Surrogate-model predictions

| crystal | space group | case | method | result |
|---|---|---|---|---|
| wurtzite AlN | - | Be interstitial defect neighboring a Fe interstitial defect | ML-predicted HSE06 | binding energy (positive if they attract) (Fermi level at the valence band's top) -1.95 eV |
| β-N₄Si₃ | - | Hf incorporated on the Si sublattice neighboring a Fe interstitial defect | ML-predicted HSE06 | binding energy (positive if they attract) (Fermi level at the conduction band's bottom) 0.24 eV |
| zinc blende GaP | - | P monovacancy neighboring a K interstitial defect | ML-predicted HSE06 | binding energy (positive if they attract) (v_P(-1) + K_i(+1) → v_P–K_i(0)) 1.01 eV |
| zinc-blende GaAs | F-43m | Se on As's site next to Zr on Ga's site | ML-predicted HSE06 | binding energy (positive if they attract) (Fermi level at the valence band's top) -0.33 eV |
| rhombohedral AlLaO₃ | - | S incorporated on the O sublattice neighboring Ta incorporated on the Al sublattice | ML-predicted HSE06 | binding energy (positive if they attract) (S_O(0) + Ta_Al(0) → S_O–Ta_Al(0)) 0.42 eV |
| diamond cubic Si | - | substitutional Au impurity neighboring a substitutional Pt impurity | ML-estimated HSE06 | binding energy (positive if they attract) (Au_Si(-1) + Pt_Si(-1) → Au_Si–Pt_Si(-2)) 1.39 eV |
| h-BN | P63/mmc | Fe on B's site next to Sb on B's site | ML-estimated HSE06 | binding energy (positive if they attract) (Fe_B(-1) + Sb_B(0) → Fe_B–Sb_B(-1)) 0.7 eV |
| m-HfO₂ | - | Fe incorporated on the Hf sublattice neighboring Nb incorporated on the Hf sublattice | surrogate HSE06 | binding energy (positive if they attract) (Fe_Hf(-2) + Nb_Hf(0) → Fe_Hf–Nb_Hf(-2)) 0.15 eV |
| cuprite Cu₂O | - | Na incorporated on the Cu sublattice neighboring Ta incorporated on the Cu sublattice | ML-predicted HSE06 | binding energy (positive if they attract) (Na_Cu(0) + Ta_Cu(+1) → Na_Cu–Ta_Cu(+1)) 0.23 eV |
| zinc blende GaSb | F4̄3m | W incorporated on the Ga sublattice neighboring a Sb monovacancy | surrogate HSE06 | binding energy (positive if they attract) (between neutral defects) 1.33 eV |
| α-BeO | - | Hf incorporated on the Be sublattice neighboring a Li interstitial defect | ML-predicted HSE06 | binding energy (positive if they attract) (Hf_Be(-2) + Li_i(-1) → Hf_Be–Li_i(-3)) 1.52 eV |
| alpha-Al2O3 | R-3c | P on Al's site next to a vacancy of O | ML-estimated HSE06 | binding energy (positive if they attract) (P_Al(+2) + v_O(0) → P_Al–v_O(+2)) 1.31 eV |